Machine-learning estimates, not calculations

Q: What does estimated r2SCAN give for Cr_int, q = 0 in MgO [Fm-3m] (rock-salt)?
A: The long-range migration barrier is 0.48 eV.

Q: What does ML-predicted r2SCAN give for Br atom at an interstitial site [0] in C [Fd-3m] (diamond-cubic)?
A: The activation energy for migration is 5.1 eV.

Task: estimate the ML-predicted r2SCAN result for As on P moving with a neighbouring V_P [-2] in zinc-blende GaP.
Answer: migration energy 2.76 eV

Task: estimate the ML-predicted HSE06 result for Sn on C moving with a neighbouring V_C [+1] in SiC (3C).
Answer: migration barrier 6.71 eV

Task: estimate the ML-predicted r2SCAN result for substitutional Mn on the Si sublattice diffusing with a Si vacancy in NiSi2 (fluorite-type).
Answer: migration enthalpy 1.78 eV

Q: What does ML-predicted r2SCAN give for Ni migration by the interstitial mechanism in LiTaO3 [R3c] (rhombohedral, charge +3)?
A: The migration barrier is 2.12 eV.

Task: estimate the ML-r2SCAN result for interstitial Nb atoms [+1] in Si3N4 (β-phase).
Answer: migration barrier 0.75 eV

Q: What does ML-predicted HSE06 give for O-site Te with an adjacent O vacancy in charge state +1 in Al2O3 [R-3c] (corundum)?
A: The kinetic barrier to long-range diffusion is 4.63 eV.

Task: estimate the ML-estimated r2SCAN result for mobile interstitial Ag in the 0 charge state in germanium.
Answer: migration barrier 0.24 eV

Task: estimate the ML-predicted r2SCAN result for mobile interstitial Mo in the +1 charge state in GeO2 [P3121] (α-quartz).
Answer: migration energy 0.86 eV

Task: estimate the ML-predicted r2SCAN result for interstitial Pd atoms carrying total charge 0 in BeO [P63mc] (wurtzite).
Answer: hopping barrier for long-range diffusion 0.62 eV

Q: What does surrogate r2SCAN give for the Ru interstitial [0] in InP [F-43m] (zinc-blende)?
A: The migration energy is 0.92 eV.

Q: What does estimated r2SCAN give for Ti on interstitial sites [+2] in WSe2 (bulk 2H)?
A: The migration enthalpy is 1.58 eV.

Task: estimate the ML-predicted r2SCAN result for interstitial Mn with charge +2 in ZnSe (zinc-blende).
Answer: migration energy 0.68 eV

Q: What does estimated r2SCAN give for As migration by the vacancy mechanism in TaC [Fm-3m] (rock-salt, on Ta's site, paired with a vacancy of Ta)?
A: The kinetic barrier to long-range diffusion is 4.51 eV.

Task: estimate the ML-estimated r2SCAN result for Fe_In–V_In pair [-1] in In2O3 (bixbyite).
Answer: hopping barrier for long-range diffusion 2.25 eV

Task: estimate the ML-predicted r2SCAN result for N in interstitial configuration in charge state +3 in wurtzite ZnO.
Answer: migration barrier 1.34 eV

Q: What does ML-r2SCAN give for the Pt interstitial, q = +1 in ZrO2 [P21/c] (monoclinic)?
A: The kinetic barrier to long-range diffusion is 2.82 eV.

Q: What does ML-r2SCAN give for interstitial Ta diffusion in MoS2 [P63/mmc] (bulk 2H, charge +1)?
A: The migration barrier is 1.46 eV.

Q: What does estimated HSE06 give for the +1 state of F on interstitial sites in wurtzite GaN?
A: The hopping barrier for long-range diffusion is 2.16 eV.

Q: What does estimated r2SCAN give for the W interstitial in the +4 charge state in CdTe (zinc-blende)?
A: The rate-limiting migration barrier is 1.32 eV.

Task: estimate the estimated HSE06 result for Br in interstitial configuration carrying total charge +3 in Si [Fd-3m] (diamond-cubic).
Answer: kinetic barrier to long-range diffusion 2.09 eV

Q: What does surrogate HSE06 give for vacancy-mediated C diffusion in SiO2 [P3221] (α-quartz, on O's site, paired with a vacancy of O, charge +2)?
A: The migration barrier is 3.43 eV.

Q: What does ML-r2SCAN give for Nb_Mo + V_Mo complex in Mo (bcc)?
A: The long-range migration barrier is 1.5 eV.

Q: What does ML-estimated HSE06 give for the Ge interstitial in the -2 charge state in Y2O3 [Ia-3] (bixbyite)?
A: The kinetic barrier to long-range diffusion is 1.37 eV.

Q: What does estimated r2SCAN give for Pd in interstitial configuration in the 0 charge state in AlAs [F-43m] (zinc-blende)?
A: The diffusion barrier is 0.43 eV.

Q: What does ML-estimated r2SCAN give for N_i with charge -3 in Cu2O [Pn-3m] (cuprite)?
A: The long-range migration barrier is 0.99 eV.

Q: What does estimated r2SCAN give for Te on O moving with a neighbouring V_O carrying total charge 0 in Sc2O3 [Ia-3] (bixbyite)?
A: The migration barrier is 3.16 eV.

Task: estimate the surrogate r2SCAN result for substitutional Cl on the W sublattice diffusing with a W vacancy in bcc W.
Answer: kinetic barrier to long-range diffusion 1.75 eV

Q: What does surrogate HSE06 give for interstitially diffusing Ge with charge 0 in ZnTe (zinc-blende)?
A: The hopping barrier for long-range diffusion is 0.59 eV.

Task: estimate the ML-predicted r2SCAN result for Mo on interstitial sites with charge +1 in GaSb [F-43m] (zinc-blende).
Answer: migration barrier 0.95 eV

Q: What does estimated HSE06 give for the +2 state of interstitially diffusing Ca in Y3Al5O12 (garnet)?
A: The migration enthalpy is 0.86 eV.